formula  space group  system  theory  remark  result
amorphous Y0.7Ta0.3O1.54N0.17/4H-SiC  -  -  ML-r2SCAN with hybrid band edges  a learned potential made the glass; this method failed a lab check  conduction band offset (Y0.7Ta0.3O1.54N0.17 relative to 4H-SiC) 0.1 eV
ZnF2  P42/mnm  interstitial Li  ML-r2SCAN with HSE06 band edges  further charges may be stable  charge-state transition level (+/0) referenced to the VBM 6.0 eV
lithium protactinium neptunium nitride Li2PaNpN4  No. 10  -  ML-r²SCAN  -  electron effective mass 4 m0
amorphous La0.6Sc0.4O1.5/GaN  -  -  ML-r2SCAN with hybrid band edges  a learned potential made the glass; this method failed a lab check  conduction band offset (La0.6Sc0.4O1.5 relative to GaN) 1.7 eV
Ni (111)/TeO2 (100)  -  -  ML-r2SCAN+rVV10 with HSE06 band edges  -  n-type Schottky barrier height 2.0 eV
Ga2NP  No. 122  -  ML-r²SCAN  -  optical dielectric constant 8.0
Ni2In3 (0001) on a Si (111) substrate  -  -  ML-r2SCAN+rVV10 with HSE06 band edges  this method failed a lab check  n-type Schottky barrier height 0.6 eV
cadmium tin fluoride CdSnF6  No. 148  lithium-on-cadmium substitution  ML-HSE  further charges may be stable  charge-state transition level (0/−) referenced to the VBM 1.1 eV
cobalt beryllium phosphide CoBeP  No. 62  (012) face  ML-r²SCAN  -  surface formation energy 1.0 J m-2
lithium silver antimonide Li5AgSb2  No. 8  -  ML-r2SCAN+rVV10, quasi-harmonic to first order  -  direction-averaged linear expansion coefficient α_L(300 K) computed with the r2SCAN functional 27 ppm/°C
gallium molybdenum nitride Ga3MoN5  No. 7  -  ML-r²SCAN  -  formation energy from the elements -0.4 eV per atom
Ni2PdGa  Fm-3m  (110) surface  an ML model of the study of adsorption in HSE06+D4 (starting from r2SCAN's structures)  -  HSE06-D4 adsorption energy of OH -0.2 eV
La2ZnNiN3O3  I4/mcm  -  ML-r2SCAN+U  -  formation energy from the elements -1.7 eV per atom
copper magnesium gallium sulfide CuMg2GaS4  No. 121  (101) face, from the bulk band edges  ML-r²SCAN  -  E_vac − E_VBM 5.4 eV
Hf2SnS5  Pca21  -  ML-HSE  -  predicted bandgap energy 1.4 eV
lithium iron tin oxide Li2FeSn3O8  No. 166  -  ML-HSE  -  predicted bandgap energy 1.6 eV